Values estimated by a neural network for real and hypothetical materials.

1. Rb2O(100) on top of BaMg2As2(0001): ML-r²SCAN+rVV10 interface dipole -1.6 eV